Approximate values: calculated results with some random noise added.

The approximate r²SCAN+rVV10 with HSE06 band edges prediction for the valence band offset of TeO2 with respect to Si2N2O of P41212 TeO2(101) on Cmc21 Si2N2O(010) is about 0.95 eV.
[approximate r²SCAN+rVV10 with HSE06 band edges] The valence band offset of InSb with respect to La2Zr2O7 for a cubic InSb(110)/pyrochlore La2Zr2O7(110) junction is about 3.66 eV.
Method: approximate r²SCAN+rVV10 with HSE06 band edges; property: valence band offset of BN with respect to YPtSb; structure: a cubic BN(110)/half-Heusler YPtSb(110) junction; value: -3.4 eV.
Approximate r²SCAN+rVV10 with HSE06 band edges predicts the valence band offset of CsPbF3 with respect to SrSe for a cubic CsPbF3(100)/cubic SrSe(100) junction to be about -0.95 eV.
We consider P21/c La2SiO5(100) on Cmcm Ca3VN3(100), for which the approximate r²SCAN+rVV10 with HSE06 band edges valence band offset of La2SiO5 with respect to Ca3VN3 is about -3.7 eV.
Going by approximate r²SCAN+rVV10 with HSE06 band edges, the valence band offset of Lu2Sn2O7 with respect to Cu3VS4 for a pyrochlore Lu2Sn2O7(110)/cubic Cu3VS4(110) junction should be about -2.53 eV.
Note that the approximate r²SCAN+rVV10 with HSE06 band edges valence band offset of BaTiO3 with respect to PbF2 for an orthorhombic BaTiO3(010)/β-PbF2(110) junction is 1.50 eV.
Based on approximate r²SCAN+rVV10 with HSE06 band edges, the valence band offset of ZnS with respect to YOF for a cubic ZnS(111)A/rhombohedral YOF(0001) junction is estimated at 0.69 eV.
The valence band offset of InN with respect to RbMnF3 obtained with approximate r²SCAN+rVV10 with HSE06 band edges for a hexagonal InN(11-20)/cubic RbMnF3(100) junction is about 1.55 eV.
The predicted valence band offset of BaF2 with respect to FeSi for Fm-3m BaF2(110) on P213 FeSi(110), using approximate r²SCAN+rVV10 with HSE06 band edges, is -4.9 eV.
Estimated valence band offset of Y2GeO5 with respect to P for a monoclinic Y2GeO5(20-1)/orthorhombic P(010) junction (approximate r²SCAN+rVV10 with HSE06 band edges): -4.22 eV.
With exchange and correlation described by approximate r²SCAN+rVV10 with HSE06 band edges, the valence band offset of GeSb2Te4 with respect to LaAlO3 for a rhombohedral GeSb2Te4(0001)/cubic LaAlO3(110) junction is 2.31 eV.
